{"formula": "CuPtSbS3", "sg": "P212121, No. 19", "xc": "ML-r²SCAN+rVV10", "shear modulus of elasticity [GPa]": 29.7}
{"formula": "Sc12Ge2As7Se3", "sg": "P-43m, No. 215", "xc": "ML-r²SCAN", "shear modulus of elasticity [GPa]": 54}
{"formula": "Tl2AgFeIn2Te6", "sg": "P-4m2, No. 115", "xc": "ML-r²SCAN+rVV10", "shear modulus of elasticity [GPa]": 12.5}
{"formula": "ScAlNiPtO6", "sg": "P212121, No. 19", "xc": "ML-r²SCAN+rVV10", "shear modulus of elasticity [GPa]": 86}
{"formula": "SrCuFe9", "sg": "P-421m, No. 113", "xc": "ML-r²SCAN", "shear modulus of elasticity [GPa]": 45.7}
{"formula": "ordered Mg0.125Hg0.875Te0.75Se0.25", "sg": "Pm, No. 6", "xc": "ML-r²SCAN", "shear modulus of elasticity [GPa]": 13.0}
{"formula": "Y3CrS6", "sg": "Pnnm, No. 58", "xc": "ML-r²SCAN+rVV10", "shear modulus of elasticity [GPa]": 52}
{"formula": "Ba2MnAl5CdN5", "sg": "I4/mmm", "xc": "ML-r²SCAN", "shear modulus of elasticity [GPa]": 50}